S4SnSr3 (space group Pmm2, #25)
functional: ML-r²SCAN+rVV10
remark: without LO-TO splitting
maximum zone-center phonon frequency (no LO-TO splitting): 238 cm⁻¹

a-Si53H26Fe21 (density 2.187 g/cm³)
functional: ML-r²SCAN+rVV10
remark: a learned potential made the glass
energy of formation ΔEf: 0.11 eV per atom

a-B2O3-GeO2-PbO (25.2 mol% GeO2 and 17.3 mol% PbO, balance B2O3)
functional: ML-r²SCAN with HSE06's shift
remark: a learned potential made the glass; this method failed a lab check
estimated Tauc gap: 5.59 eV

Ba2Li4PbSe10Sn2 (space group P2/m, #10)
functional: ML-r²SCAN+rVV10
estimated energy gap: 0.39 eV